Predictions of a model fitted to DFT for possibly hypothetical materials

ML-r²SCAN run on Ta (Im-3m), dilute solid solution of manganese finished: solution energy referenced to the solute's elemental chemical potential = 0.27 eV
ML-r2SCAN+rVV10 run on film of Nb (110) on TaN (10−10) (tungsten carbide structure) (remark: this method failed a lab check) finished: work of separation = 3.82 J m⁻²
ML-r2SCAN on a learned potential's paths run on AgNpPd2Pt2 (P2), vacancy-mediated Pt self-diffusion, path: the easiest finished: activation energy for migration = 1.54 eV
ML-r2SCAN+rVV10 run on glassy Ag33Se67 (remark: a learned potential made the glass) finished: energy of formation ΔE_f = 0.02 eV/atom